Machine-learning estimates for possibly hypothetical materials (not first-principles results):

## SnSc3Rb3S8 [No. 127]
ML-r2SCAN results
remark: without LO-TO splitting
maximum zone-center phonon frequency (no LO-TO splitting): 366 cm-1

## MgZr2Hg3Se6 [Cm]
ML-r2SCAN+rVV10 results
remark: without LO-TO splitting
maximum zone-center phonon frequency (no LO-TO splitting): 294 cm-1

## NbNiGe [P1]
ML-r2SCAN results
remark: without LO-TO splitting
maximum zone-center phonon frequency (no LO-TO splitting): 298 cm-1

## Pb2ScTaO6 (lead scandium tantalate) [No. 225]
ML-r2SCAN results
remark: without LO-TO splitting
maximum zone-center phonon frequency (no LO-TO splitting): 824 cm-1

## CoTcO4Cl [P-1]
ML-r2SCAN+U results
remark: without LO-TO splitting
maximum zone-center phonon frequency (no LO-TO splitting): 956 cm-1

## WMgYLiN4 [No. 82]
ML-r2SCAN results
remark: without LO-TO splitting
maximum zone-center phonon frequency (no LO-TO splitting): 886 cm-1

## Na2TiF6 (sodium hexafluorotitanate) [No. 133]
ML-r2SCAN results
remark: without LO-TO splitting
maximum zone-center phonon frequency (no LO-TO splitting): 659 cm-1

## GaAl2Ca18P15 [No. 193]
ML-r2SCAN results
remark: without LO-TO splitting
maximum zone-center phonon frequency (no LO-TO splitting): 462 cm-1

## LiRbHPO3 [C2]
ML-r2SCAN+rVV10 results
remark: without LO-TO splitting
maximum zone-center phonon frequency (no LO-TO splitting): 2225 cm-1

## MgB26 [No. 118]
ML-r2SCANh results
remark: without LO-TO splitting
maximum zone-center phonon frequency (no LO-TO splitting): 1150 cm-1

## Na3Y2GaHg3Te9 [P21/m]
ML-r2SCAN+rVV10 results
remark: without LO-TO splitting
maximum zone-center phonon frequency (no LO-TO splitting): 223 cm-1

## Rb3Lu(PO4)2 [P-1]
ML-r2SCAN results
remark: without LO-TO splitting
maximum zone-center phonon frequency (no LO-TO splitting): 1123 cm-1

## HgCd2OS2 [Cmc21]
ML-r2SCAN+rVV10 results
remark: without LO-TO splitting
maximum zone-center phonon frequency (no LO-TO splitting): 477 cm-1

## MgLu2O4 [No. 12]
ML-r2SCAN results
remark: without LO-TO splitting
maximum zone-center phonon frequency (no LO-TO splitting): 687 cm-1

## Ag6Al3MgCa2Se12 [No. 82]
ML-r2SCAN+rVV10 results
remark: without LO-TO splitting
maximum zone-center phonon frequency (no LO-TO splitting): 366 cm-1

## FeLuO3 [No. 194]
ML-r2SCAN+U results
remark: without LO-TO splitting
maximum zone-center phonon frequency (no LO-TO splitting): 718 cm-1

## Ti2Co2I [P63/mmc]
ML-r2SCAN results
remark: without LO-TO splitting
maximum zone-center phonon frequency (no LO-TO splitting): 314 cm-1

## Ag2HgSnTe3S [Cm]
ML-r2SCAN+rVV10 results
remark: without LO-TO splitting
maximum zone-center phonon frequency (no LO-TO splitting): 312 cm-1

## CaNa6Br8 [No. 225]
ML-r2SCAN+rVV10 results
remark: without LO-TO splitting
maximum zone-center phonon frequency (no LO-TO splitting): 218 cm-1

## Al2Ga21Se28S3 [Pm]
ML-r2SCAN+rVV10 results
remark: without LO-TO splitting
maximum zone-center phonon frequency (no LO-TO splitting): 397 cm-1

## NiBi2GeO6 [No. 147]
ML-r2SCAN results
remark: without LO-TO splitting
maximum zone-center phonon frequency (no LO-TO splitting): 679 cm-1

## ScBa3B9O18 [No. 176]
ML-r2SCAN results
remark: without LO-TO splitting
maximum zone-center phonon frequency (no LO-TO splitting): 1570 cm-1

## Al4HgP4Se [No. 160]
ML-r2SCAN results
remark: without LO-TO splitting
maximum zone-center phonon frequency (no LO-TO splitting): 463 cm-1

## C8H9N3O3 [P21]
ML-r2SCAN+rVV10 results
remark: without LO-TO splitting
maximum zone-center phonon frequency (no LO-TO splitting): 3305 cm-1

## pyroxene-type GaBiO3
ML-r2SCAN results
remark: without LO-TO splitting
maximum zone-center phonon frequency (no LO-TO splitting): 746 cm-1

## Ti2LaNa3As2O12 [No. 201]
ML-HSE06 results
remark: without LO-TO splitting
maximum zone-center phonon frequency (no LO-TO splitting): 834 cm-1

## SrAl2P4O14 [No. 2]
ML-r2SCAN results
remark: without LO-TO splitting
maximum zone-center phonon frequency (no LO-TO splitting): 1243 cm-1

## Si3Ir2S3 [No. 155]
ML-r2SCAN+rVV10 results
remark: without LO-TO splitting
maximum zone-center phonon frequency (no LO-TO splitting): 534 cm-1

## InPO4 [Cmcm]
ML-r2SCAN results
remark: without LO-TO splitting
maximum zone-center phonon frequency (no LO-TO splitting): 1159 cm-1

## Bi20Te4Pd3Rh9 [No. 107]
ML-r2SCAN results
remark: without LO-TO splitting
maximum zone-center phonon frequency (no LO-TO splitting): 199 cm-1

## MgNbO4·H2O [C2/c]
ML-r2SCAN results
remark: without LO-TO splitting
maximum zone-center phonon frequency (no LO-TO splitting): 3759 cm-1

## HgMgTe2 [No. 31]
ML-r2SCAN+rVV10 results
remark: without LO-TO splitting
maximum zone-center phonon frequency (no LO-TO splitting): 264 cm-1